{"formula": "Ba2CaBi2", "sg": "Cmc21", "case": "K on Ba's site", "xc": "ML-DD-RSH-CAM", "remark": "further charges may be stable", "(+/0) donor level above the valence band [eV]": 0.01}
{"formula": "Fr4Cs2Mg3H12", "sg": "Pmma, no. 51", "case": "francium self-interstitial (Fr_i)", "xc": "ML-r2SCAN with HSE06 band edges", "remark": "further charges may be stable", "(+/0) donor level above the valence band [eV]": 3.52}
{"formula": "ZnHgSe2", "sg": "P-4m2, no. 115", "case": "iron-on-zinc substitution (FeZn)", "xc": "ML-hybrid DFT (HSE06)", "remark": "further charges may be stable", "(+/0) donor level above the valence band [eV]": 0.33}
{"formula": "Ga7ScP8", "sg": "F-43m, no. 216", "case": "phosphorus-on-scandium antisite defect (PSc)", "xc": "ML-DD-RSH-CAM", "remark": "further charges may be stable", "(+/0) donor level above the valence band [eV]": 1.30}